MgMn2As2 (P-3m1), (10-10) surface / ML-r2SCAN / surface energy σ 0.9 J m-2